Learned estimates of DFT results for real and hypothetical materials (not simulated directly).

Calculations on the point defect P(Si) in SiO₂ (silicon dioxide) (P3₂21) (in the growth environment that most promotes this defect) with ML-r²SCAN with HSE06 band edges (remark: further charges may be stable) yield a formation energy with the Fermi level at midgap of 0.12 eV.
Calculations on the point defect Al(Si) in MgAg₂SiSe₄ (I4̄) (in the growth environment that most promotes this defect) with ML-r²SCAN with HSE06 band edges (remark: further charges may be stable) yield a formation energy with the Fermi level at midgap of 0.15 eV.
Calculations on the point defect Bi(Te) in zincblende zinc telluride with an ML model of the study of a defect (r²SCAN+rVV10, against HSE06's band edges, with one trapped carrier's self-interaction removed) (remark: further charges may be stable) yield a defect formation energy for a midgap Fermi level, minimized over the allowed atomic chemical potentials of 0.58 eV.
With an ML model of the study of a defect (r²SCAN, against HSE06's band edges), we obtain for the point defect Cuᵢ in Be₂B₂O₅ (P1̄) (remark: further charges may be stable) a defect formation energy for a midgap Fermi level, minimized over the allowed atomic chemical potentials of 3.63 eV.
With ML-r²SCAN with HSE06 band edges, we obtain for the point defect Hᵢ in Ba₂AsO₃N (Pnma) (in the growth environment that most promotes this defect) (remark: further charges may be stable) a formation energy with the Fermi level at midgap of 0.86 eV.
Calculations on the point defect Sᵢ in CdTlRbS₃ (Cc) (in the growth environment that most promotes this defect) with ML-r²SCAN+rVV10 with HSE06 band edges (remark: further charges may be stable) yield a formation energy with the Fermi level at midgap of 0.94 eV.
Calculations on the point defect Pt(Fe) in FeTi₂GeO₇ (I4̄) (in the growth environment that most promotes this defect) with ML-r²SCAN with HSE06 band edges (remark: further charges may be stable) yield a formation energy with the Fermi level at midgap of 1.87 eV.
With ML-r²SCAN with HSE06 band edges, we obtain for the point defect Ti(Mn) in Ti₂Mn₃O₇ (I4/mmm) (in the growth environment that most promotes this defect) (remark: further charges may be stable) a formation energy with the Fermi level at midgap of -0.65 eV.